# Approximate values from a learned model for materials that may not exist

[ML-r²SCAN] BeSiN2 [Pna21]: volume = 8.50 Å³/atom
[ML-r2SCAN+U+rVV10 shifted to the HSE06 gap] Mn3SrBr8 [R-3m]: refractive index at long wavelengths = 1.88
[ML-r²SCAN] TiSeO4 [I-4m2]: largest clamped film e31f = 1.47 C/m²
[ML-r²SCAN] Pt2CuGa6 [P-3m1]: cohesive energy = 4.03 eV/atom